These calculated values have been blurred a little, so none is exact.

Result for the gold-carbon pair (Au_Si–C_Si) in silicon, approximate HSE level, association energy (neutral pair from neutral constituents, positive if bound): 0.74 eV.
The approximate HSE prediction for the ΔEm for 3D migration of antimony diffusing interstitially in bixbyite yttrium oxide (+5 charge state) (remark: r2SCAN's barrier changed by -0.42 eV from the smaller supercell to the larger, so it may not be converged in the cell's size; In r2SCAN a form with the displaced host atom further from the guest, or the host further rearranged, lies up to 0.3 eV below the lowest compact form) is about 1.9 eV.
The approximate r2SCAN+rVV10 with HSE06 band edges prediction for the conduction band lineup (SnS measured from PtTeS) of SnS on PtTeS (remark: unreliable, as it has next to no gap) is 1.8 eV.
Our approximate r²SCAN estimate of the maximum saddle-point energy of jumps in which the solute moves for vacancy-assisted diffusion of substitutional boron on lanthanum sites in hexagonal lanthanum oxide (-3 charge state) is 1.3 eV.
For a system consisting of P on In's site next to Se on P's site in zinc-blende InP (F-43m) (remark: at or just beyond a band edge in HSE06), the approximate HSE (3+/2+) defect level above the top of the valence band is about -0.26 eV.
For the aluminum-tantalum pair (Al_Hf–Ta_Hf) in monoclinic hafnium oxide (P21/c) (remark: the host may rearrange around Al_Hf–Ta_Hf(+2)), the (2+/+) defect level above the top of the valence band expected from approximate PBE0 is 1.14 eV.
Entry for P4mm PbTiO3(100) on R-3m Bi2Te2Se(0001): approximate r2SCAN+rVV10 with HSE06 band edges conduction band lineup (PbTiO3 measured from Bi2Te2Se) = 2.6 eV.
Next is the In0.25Ga0.75As/GaAs(001) heterojunction, where approximate HSE puts the conduction band lineup (In0.25Ga0.75As measured from GaAs) at -0.2 eV.
Our approximate r²SCAN estimate of the impurity segregation energy (interface minus bulk In0.5Ga0.5As) for B substituting for Al, Ga or In at the In0.5Al0.5As/In0.5Ga0.5As(001) interface (0.72×10¹⁴ atoms/cm²) is -0.03 eV.
